{"formula": "In0.1875Al0.8125As0.0625P0.9375/Al0.25Ga0.75As0.6875Sb0.3125 interface, pseudomorphic on InP(001)", "xc": "ML-HSE06 + spin-orbit coupling", "remark": "this method failed a lab check", "valence band lineup (In0.1875Al0.8125As0.0625P0.9375 measured from Al0.25Ga0.75As0.6875Sb0.3125) [eV]": -0.79}
{"formula": "In0.25Al0.0625Ga0.6875As0.5P0.5/Si0.90625Sn0.09375 on GaAs(110)", "xc": "ML-HSE06 + spin-orbit coupling", "remark": "this method failed a lab check", "valence band lineup (In0.25Al0.0625Ga0.6875As0.5P0.5 measured from Si0.90625Sn0.09375) [eV]": -0.29}
{"formula": "Al0.875Ga0.125Sb/InAs0.5Sb0.5 on GaSb(110)", "xc": "ML-HSE06 + spin-orbit coupling", "remark": "this method failed a lab check", "valence band lineup (Al0.875Ga0.125Sb measured from InAs0.5Sb0.5) [eV]": -0.26}
{"formula": "Al0.75Ga0.25As0.3125P0.5625Sb0.125/AlxGa1−xAs (x = 0.25) interface, pseudomorphic on GaAs(001)", "xc": "ML-HSE06 + spin-orbit coupling", "remark": "this method failed a lab check", "valence band lineup (Al0.75Ga0.25As0.3125P0.5625Sb0.125 measured from Al0.25Ga0.75As) [eV]": -0.25}
{"formula": "GaAs0.1875P0.75Sb0.0625/In0.0625Al0.375Ga0.5625As0.125P0.875 interface, pseudomorphic on GaAs(110)", "xc": "ML-HSE06 + spin-orbit coupling", "remark": "this method failed a lab check", "valence band lineup (GaAs0.1875P0.75Sb0.0625 measured from In0.0625Al0.375Ga0.5625As0.125P0.875) [eV]": 0.38}
{"formula": "AlSb/In0.1875Al0.3125Ga0.5Sb interface, pseudomorphic on Al0.3125Ga0.6875Sb(001)", "xc": "ML-HSE06 + spin-orbit coupling", "remark": "this method failed a lab check", "valence band lineup (AlSb measured from In0.1875Al0.3125Ga0.5Sb) [eV]": -0.37}
{"formula": "Al0.6875Ga0.3125As0.6875P0.3125/In0.9375Ga0.0625P on GaAs(001)", "xc": "ML-HSE06 + spin-orbit coupling", "remark": "this method failed a lab check", "valence band lineup (Al0.6875Ga0.3125As0.6875P0.3125 measured from In0.9375Ga0.0625P) [eV]": -0.14}
{"formula": "In0.5625Ga0.4375As0.25P0.75/In0.6875Al0.25Ga0.0625As interface, pseudomorphic on InP(001)", "xc": "ML-HSE06 + spin-orbit coupling", "remark": "this method failed a lab check", "valence band lineup (In0.5625Ga0.4375As0.25P0.75 measured from In0.6875Al0.25Ga0.0625As) [eV]": -0.12}
{"formula": "Al0.5Ga0.5As0.0625Sb0.9375/GaP1−xSbx (x = 0.9375) interface, pseudomorphic on InP(001)", "xc": "ML-HSE06 + spin-orbit coupling", "remark": "this method failed a lab check", "valence band lineup (Al0.5Ga0.5As0.0625Sb0.9375 measured from GaP0.0625Sb0.9375) [eV]": -0.20}
{"formula": "In0.5625Ga0.4375As/AlAs0.5625P0.4375 on GaAs(110)", "xc": "ML-HSE06 + spin-orbit coupling", "remark": "this method failed a lab check", "valence band lineup (In0.5625Ga0.4375As measured from AlAs0.5625P0.4375) [eV]": 0.97}
{"formula": "GaP1−xSbx (x = 0.8125)/GaSb interface, pseudomorphic on InP(110)", "xc": "ML-HSE06 + spin-orbit coupling", "remark": "this method failed a lab check", "valence band lineup (GaP0.1875Sb0.8125 measured from GaSb) [eV]": -0.24}
{"formula": "AlxGa1−xAs (x = 0.375)/AlxGa1−xP (x = 0.25) interface, pseudomorphic on GaAs(001)", "xc": "ML-HSE06 + spin-orbit coupling", "remark": "this method failed a lab check", "valence band lineup (Al0.375Ga0.625As measured from Al0.25Ga0.75P) [eV]": 0.23}
{"formula": "AlAs1−xSbx (x = 0.4375)/In0.75Ga0.25As0.875P0.125 interface, pseudomorphic on In0.6875Al0.3125As(001)", "xc": "ML-HSE06 + spin-orbit coupling", "remark": "this method failed a lab check", "valence band lineup (AlAs0.5625Sb0.4375 measured from In0.75Ga0.25As0.875P0.125) [eV]": -0.02}
{"formula": "AlxGa1−xSb (x = 0.8125)/In0.4375Ga0.5625As0.8125P0.1875 interface, pseudomorphic on InP(110)", "xc": "ML-HSE06 + spin-orbit coupling", "remark": "this method failed a lab check", "valence band lineup (Al0.8125Ga0.1875Sb measured from In0.4375Ga0.5625As0.8125P0.1875) [eV]": 0.60}
{"formula": "Si0.8125Ge0.1875/Si0.65625Ge0.34375 on Si0.25Ge0.75(110)", "xc": "ML-HSE06 + spin-orbit coupling", "remark": "this method failed a lab check", "valence band lineup (Si0.8125Ge0.1875 measured from Si0.65625Ge0.34375) [eV]": -0.08}
{"formula": "Al0.9375Ga0.0625As0.0625Sb0.9375/In0.25Al0.1875Ga0.5625Sb on In0.75Al0.25As(001)", "xc": "ML-HSE06 + spin-orbit coupling", "remark": "this method failed a lab check", "valence band lineup (Al0.9375Ga0.0625As0.0625Sb0.9375 measured from In0.25Al0.1875Ga0.5625Sb) [eV]": -0.47}
{"formula": "AlAs/In0.5Al0.5As0.5P0.5 interface, pseudomorphic on In0.125Ga0.875As(001)", "xc": "ML-HSE06 + spin-orbit coupling", "remark": "this method failed a lab check", "valence band lineup (AlAs measured from In0.5Al0.5As0.5P0.5) [eV]": -0.10}
{"formula": "In0.1875Al0.5Ga0.3125As/Al0.0625Ga0.9375As on ZnS0.5Te0.5(110)", "xc": "ML-HSE06 + spin-orbit coupling", "remark": "this method failed a lab check", "valence band lineup (In0.1875Al0.5Ga0.3125As measured from Al0.0625Ga0.9375As) [eV]": -0.26}
{"formula": "In0.5Al0.375Ga0.125As/In0.3125Al0.6875As0.9375P0.0625 interface, pseudomorphic on In0.1875Al0.8125As(001)", "xc": "ML-HSE06 + spin-orbit coupling", "remark": "this method failed a lab check", "valence band lineup (In0.5Al0.375Ga0.125As measured from In0.3125Al0.6875As0.9375P0.0625) [eV]": 0.24}
{"formula": "GaAs0.4375Sb0.5625/In0.375Al0.625Sb on In0.25Al0.75As(001)", "xc": "ML-HSE06 + spin-orbit coupling", "remark": "this method failed a lab check", "valence band lineup (GaAs0.4375Sb0.5625 measured from In0.375Al0.625Sb) [eV]": -0.28}
{"formula": "InAs/In0.0625Al0.4375Ga0.5As0.25Sb0.75 interface, pseudomorphic on Ga0.375Al0.625Sb(110)", "xc": "ML-HSE06 + spin-orbit coupling", "remark": "this method failed a lab check", "valence band lineup (InAs measured from In0.0625Al0.4375Ga0.5As0.25Sb0.75) [eV]": -0.35}
{"formula": "InxGa1−xAs (x = 0.375)/AlAs1−xSbx (x = 0.1875) interface, pseudomorphic on InP(001)", "xc": "ML-HSE06 + spin-orbit coupling", "remark": "this method failed a lab check", "valence band lineup (In0.375Ga0.625As measured from AlAs0.8125Sb0.1875) [eV]": 0.26}
{"formula": "InAs1−xPx (x = 0.875)/In0.1875Al0.3125Ga0.5As interface, pseudomorphic on InP(001)", "xc": "ML-HSE06 + spin-orbit coupling", "remark": "this method failed a lab check", "valence band lineup (InAs0.125P0.875 measured from In0.1875Al0.3125Ga0.5As) [eV]": -0.30}
{"formula": "Ge/Si1−xGex (x = 0.34375) interface, pseudomorphic on InP(110)", "xc": "ML-HSE06 + spin-orbit coupling", "remark": "this method failed a lab check", "valence band lineup (Ge measured from Si0.65625Ge0.34375) [eV]": 0.37}
{"formula": "In0.25Al0.1875Ga0.5625P/AlxGa1−xAs (x = 0.5625) interface, pseudomorphic on GaAs(001)", "xc": "ML-HSE06 + spin-orbit coupling", "remark": "this method failed a lab check", "valence band lineup (In0.25Al0.1875Ga0.5625P measured from Al0.5625Ga0.4375As) [eV]": -0.19}
{"formula": "In0.5Ga0.5As/AlAs0.625Sb0.375 on GaAs(110)", "xc": "ML-HSE06 + spin-orbit coupling", "remark": "this method failed a lab check", "valence band lineup (In0.5Ga0.5As measured from AlAs0.625Sb0.375) [eV]": 0.07}
{"formula": "In0.3125Ga0.6875As0.6875P0.3125/Ge interface, pseudomorphic on InP(001)", "xc": "ML-HSE06 + spin-orbit coupling", "remark": "this method failed a lab check", "valence band lineup (In0.3125Ga0.6875As0.6875P0.3125 measured from Ge) [eV]": -0.62}
{"formula": "Al0.6875Ga0.3125Sb/Al0.4375Ga0.5625Sb on InAs(001)", "xc": "ML-HSE06 + spin-orbit coupling", "remark": "this method failed a lab check", "valence band lineup (Al0.6875Ga0.3125Sb measured from Al0.4375Ga0.5625Sb) [eV]": -0.11}
{"formula": "ZnTe/CdxMg1−xSe (x = 0.625) interface, pseudomorphic on InP0.1875Sb0.8125(001)", "xc": "ML-HSE06 + spin-orbit coupling", "remark": "this method failed a lab check", "valence band lineup (ZnTe measured from Cd0.625Mg0.375Se) [eV]": 0.94}
{"formula": "In0.25Al0.5625Ga0.1875N/AlN interface, pseudomorphic on GaN(0001)", "xc": "ML-HSE06 + spin-orbit coupling", "remark": "this method failed a lab check", "valence band lineup (In0.25Al0.5625Ga0.1875N measured from AlN) [eV]": 0.43}
{"formula": "MgS/Al0.25Ga0.75As on Ge(001)", "xc": "ML-HSE06 + spin-orbit coupling", "remark": "this method failed a lab check", "valence band lineup (MgS measured from Al0.25Ga0.75As) [eV]": -2.32}
{"formula": "In0.5625Al0.3125Ga0.125As/GaSb interface, pseudomorphic on GaSb(001)", "xc": "ML-HSE06 + spin-orbit coupling", "remark": "this method failed a lab check", "valence band lineup (In0.5625Al0.3125Ga0.125As measured from GaSb) [eV]": -0.59}